Values estimated by a neural network (not calculations).

[ML-r2SCAN+rVV10 with HSE06 band edges] monolayer ZrS3 on Ga(010) (remark: this method failed a lab check): electron barrier = 0.12 eV
[ML-r2SCAN+rVV10] V2NbSe4 homobilayer (remark: this method failed a lab check): work of separation = 0.358 J/m²
[ML-r2SCAN] TlTaO4 (space group P2/c), (010) surface: ionization energy = 7.17 eV
[ML-r2SCAN+rVV10] Si-terminated Mo3Si(110) with an Au(001) overlayer (remark: this method failed a lab check): work of separation = 2.76 J/m²
[ML-r2SCAN+rVV10 with HSE06 band edges] Pb(OH)Cl (space group C2/m), N on O's site (remark: further charges may be stable): transition level above valence band (+1/0) = 1.05 eV
[ML-r2SCAN] hexagonal Sr3GeN3 (space group P6_3/m, hexagonal), (10-10) slab: surface energy = 0.78 J/m2
[ML-r2SCAN] Ba5Ca5Sn2Sb2Te16 (space group R3): bulk modulus = 30.7 GPa
[ML-r2SCAN] monoclinic La2NiBi2Rh (space group P2_1, monoclinic): shear modulus = 30.2 GPa
[ML-r2SCAN+rVV10] orthorhombic K8Bi7BS16 (space group Pca2_1, orthorhombic): hole mass = 1.81 m_e
[ML-HSE06 + SOC] junction between Ga0.5In0.5As and In0.375Al0.625As0.6875Sb0.3125 on In0.625Al0.375As(001) (remark: this method failed a lab check): electron barrier from the first layer into the second = 0.78 eV
[ML-rev-vdW-DF2] trigonal Ba2GeAsN (space group P3, trigonal): formation energy = -0.83 eV/atom
[ML-HSE06] BaAg2SiS4 (space group I222): electronic permittivity = 5.32
[ML-r2SCAN] Zn2CoO4 (space group P4122): hole mass = 3.7 m_e
[ML-HSE06] Ca2AuSb (space group Fm-3m), Se on Sb's site (remark: further charges may be stable): transition level above valence band (+1/0) = 0.30 eV
[ML-r2SCAN] trigonal Ba2Ru6In (space group P-3m1, trigonal): formation energy = 0.15 eV/atom
[an ML model of a dielectric-dependent hybrid + SOC] PbHfO3/Ca0.5Pb0.5Zr0.5Sn0.5O3 on NaTa0.25Nb0.75O3(001) (remark: this method failed a lab check): electron barrier from the first layer into the second = 1.56 eV